formula, method, Φ_Bn [eV]
Al (111)/rutile-structured SnO2 (110) interface, ML-r2SCAN+rVV10 with HSE06 band edges, -0.49
Cd(0001) on BeAl2O4(101) (olivine structure), ML-r2SCAN+rVV10 with HSE06 band edges, 4.30
V (110)/trigonal boria-structured B2O3 (01−11) interface, ML-r2SCAN+rVV10 with HSE06 band edges, 3.23
Cu (001)/rock salt-structured SrO (110) interface, ML-r2SCAN+rVV10 with HSE06 band edges, 1.71
Rh (001)/zircon-structured YVO4 (110) interface, ML-r2SCAN+rVV10 with HSE06 band edges, 0.69
Ir (111)/In2O3 (110) (bixbyite type) interface, ML-r2SCAN+rVV10 with HSE06 band edges, 0.13
Pd (001)/rutile-structured SnO2 (101) interface, ML-r2SCAN+rVV10 with HSE06 band edges, 0.31
Zn (0001)/rock salt-structured LiF (110) interface, ML-r2SCAN+rVV10 with HSE06 band edges, 5.71
Cu3Au (111)/Al2O3 (0001) (corundum type) interface, ML-r2SCAN+rVV10 with HSE06 band edges, 5.33
Rh (111)/orthorhombic perovskite-structured CaSnO3 (001) interface, ML-r2SCAN+rVV10 with HSE06 band edges, 1.06
Cu (001)/fluorite-structured ThO2 (110) interface, ML-r2SCAN+rVV10 with HSE06 band edges, 3.01
Sb(0001) on Y2O3(110) (bixbyite structure), ML-r2SCAN+rVV10 with HSE06 band edges, 3.21